None of the values below was calculated or measured; each is a machine-learned estimate of what the named method would yield. Some random noise has been added.

Note on the 1NN complex of an adsorbed Ni atom with Bi on the Se sublattice in monolayer WSe2: binding energy (separated minus paired, all defects neutral) with ML-estimated HSE06 is about 1.46 eV.
Checked the ML-estimated r2SCAN relaxed film-substrate work of separation for the Bi(0001)/OsB2(110) (ruthenium diboride structure) interface after the addition of 1.71 ML of S (remark: not checked against measurements) and got 0.1 J/m².
With the ML-estimated HSE06 functional, the binding energy (separated minus paired, all defects neutral) for a defect pair in C with an extra Na atom between lattice sites next to one Si atom in place of a host C atom works out to 0.85 eV.
The short answer is that the ML-estimated HSE06 pair binding energy (energy of the isolated neutral defects minus that of the neutral pair) for Li at an interstitial site next to the F-on-Te substitution in zinc-blende ZnTe is 0.83 eV.
The value we adopt for the ML-estimated HSE06 pair stabilization energy (energy saved by combining two neutral defects into a neutral complex) of a single Br atom replacing S in the first coordination shell of the Ti interstitial in ZnS (F-43m) is 0.09 eV.
